Estimated by a model fitted to DFT

crystal  functional  remark  W_sep [J m⁻²]
NiFe2O4(100) [spinel (110)] grown on LiAlGe(110)  ML-r2SCAN+rVV10  -  2.35
YMg(111) grown on GdAlO3(110)  ML-r2SCAN+rVV10  this method failed a lab check: work of separation  2.15
Cmce KO(110) on P3121 BeF2(10-11)  ML-r2SCAN+rVV10  -  1.24
Mo3Ga(111) grown on Si(111)  ML-r2SCAN+rVV10  this method failed a lab check: work of separation  4.22
NbRh3(110) grown on YCrO3(100)  ML-r2SCAN+rVV10  this method failed a lab check: work of separation  2.92
P-3m1 Ta2C(0001) on P6/mmm ThNi2(10-10)  ML-r2SCAN+rVV10  -  5.18
F-43m ErAuSn(110) on Fddd Sc2Te3(001)  ML-r2SCAN+rVV10  -  1.32
Fe4N(100) grown on Si(100)  ML-r2SCAN+rVV10  this method failed a lab check: work of separation  4.42
P63/mcm Hf5Si3(0001) on R-3m KYS2(0001)  ML-r2SCAN+rVV10  this method failed a lab check: work of separation  1.02
PtTe2(0001) grown on hexagonal La(0001)  ML-r2SCAN+rVV10  -  2.04
W2C(010) grown on TcP3(100)  ML-r2SCAN+rVV10  this method failed a lab check: work of separation  3.71
β-W(110) grown on GaBO3(10-11)  ML-r2SCAN+rVV10  this method failed a lab check: work of separation  2.04